Estimates from a network trained on simulations for materials that may not exist (not first-principles results).

We ran ML-r2SCAN meta-GGA on BaMnGe$_{2}$S$_{6}$ (C2/c) (temperature: 300) and found that its average lattice thermal conductivity κ$_{L}$ at 300 K without isotope scattering (Boltzmann transport equation, r2SCAN) is 1.32 W/m·K.
When a neutral O vacancy in FeTc2O8 (C2/m) (O-rich) is calculated with ML-r2SCAN meta-GGA, the formation energy E$_{f}$ is 2.90 eV.
We ran ML-r2SCAN meta-GGA on CrBiAu$_{2}$O$_{2}$Se$_{2}$ (P4mm) (remark: without LO-TO splitting) and found that its highest-frequency Γ mode without LO–TO splitting is 515 cm-1.
When Ru(0001) on top of olivine-type Mg$_{2}$SiO$_{4}$(100) is calculated with ML-r2SCAN+rVV10 (remark: this method failed a lab check), the interfacial cleavage energy is 1.07 J m-2.
When the AlAs/In$_{0.4375}$Al$_{0.5625}$As$_{0.4375}$P$_{0.5625}$ heterojunction grown on InP(001) is calculated with ML-HSE06 + SOC (remark: this method failed a lab check), the E$_{v}$(AlAs) - E$_{v}$(In$_{0.4375}$Al$_{0.5625}$As$_{0.4375}$P$_{0.5625}$) is 0.05 eV.
When BaSr$_{2}$CaAs$_{6}$Pb$_{2}$ (P$\bar{1}$) is calculated with ML-r2SCAN meta-GGA, the average electron effective mass is 0.39 m0.
When ZrS$_{2}$ monolayer/Cu(110) is calculated with ML-r2SCAN+rVV10 with HSE06 band edges (remark: this method failed a lab check), the barrier height Φ$_{Bn}$ is 0.35 eV.
When amorphous Sb21Ge4Te44Se31 is calculated with ML-HSE06 hybrid DFT (remark: a learned potential made the glass), the predicted E$_{gap}$ (excl. tail states) is 1.33 eV.
We ran ML-r2SCAN meta-GGA on a dilute Fe impurity in copper (I4/mmm) and found that its heat of solution ΔH$_{sol}$ from the pure element is 0.70 eV.
We ran ML-HSE06 hybrid DFT on Ru vacancy in HfRu2Se2S4 (P21) (remark: further charges may be stable) and found that its transition level ε(−/0) measured from the VBM is 0.66 eV.
We ran ML-HSE06 on a learned potential's paths on migration of the Mg interstitial in magnesium silicon nitride (Pna2$_{1}$) (ion charge: 2, path: the easiest) and found that its migration energy is 0.48 eV.
We ran ML-HSEsol on Mg$_{5}$Cd$_{3}$InTe$_{9}$ (P1) and found that its predicted bandgap energy is 0.88 eV.